Properties predicted by machine learning for real and hypothetical materials.

ML-r2SCAN meta-GGA run on Mg5Zn9Ni13Pd12 [I41/amd] finished: rms Fermi velocity = 3.92 ×10⁵ m/s